Formula & Space group & Theory & Result \\
\hline
rhombohedral Hf$_{8}$C$_{4}$N & R-3m, No. 166 & ML-r²SCAN & longitudinal sound velocity 5.06 km s⁻¹ \\
monoclinic Ba$_{2}$Cr$_{2}$Fe$_{3}$NO$_{10}$ & C2/c, No. 15 & ML-r2SCAN+U & estimated bandgap volume deformation potential α$_{V}$ 0.71 eV \\
BaMg2(PO4)2 & P-3 & ML-r²SCAN & D$_{calc}$ 3.08 g/cm3 \\
cubic EuMn$_{14}$BiO$_{24}$ & Im-3, No. 204 & ML-r2SCAN+U & optical reflectivity R at 550 nm 14.9 % \\